Please note that all values here are machine-learned estimates of the indicated method's results, not actual calculations or measurements. Some random noise has been added.

The estimated HSE06 prediction for the defect binding energy (pair and separate parts all uncharged, positive means bound) of the Ti vacancy and As substituting for O in adjacent positions in the anatase TiO2 lattice is 6.5 eV.
For one Ba atom in place of a host La atom and a single Au interstitial side by side in La2O3 (P-3m1), the binding energy (cost of moving the two defects far apart, all species neutral) at the estimated HSE06 level of theory is 1.7 eV.
[estimated r2SCAN] The solute segregation energy (energy with the dopant at its preferred interface site less that with it in the semiconductor) for interstitial Li at the plane of contact between ZrNi3 (relaxed from COD 1523228) and Si(001) (remark: an idealized interface) is -0.8 eV.
In the case of S at a site normally held by Si at the plane of contact between amorphous Al0.7Ca0.3O1.35 and SiGe3(001) (remark: an idealized interface; a learned potential made the glass), the interface segregation energy from estimated r2SCAN is -2.8 eV.
With the estimated HSE06 functional, the binding energy for Hf0.5Zr0.5O2 in hafnia's polar orthorhombic form, with Hf and Zr in alternate (001) planes containing an interstitial Al atom and one Ge atom in place of a host Hf atom as nearest neighbours (remark: all defects neutral) works out to 2.36 eV.
The estimated r2SCAN value of the work of adhesion (energy per area to part the interface into relaxed surfaces, leaving the impurity where the energy is lower) for the Rh(001)/polar orthorhombic hafnia-type HfO2(100) junction incorporating Mg at 6.9 atoms per nm² (remark: not checked against measurements) is 0.9 J/m².
The neutral-state binding energy that estimated HSE06 assigns to a single Zr interstitial directly beside substitutional W on the Si site in SiGe is 2.1 eV.
As for one In atom in place of a host Si atom in the interfacial region of W/Si(110) (remark: an idealized interface), the solute segregation energy (energy with the dopant at its preferred interface site less that with it in the semiconductor) with estimated r2SCAN comes out at about -1.4 eV.
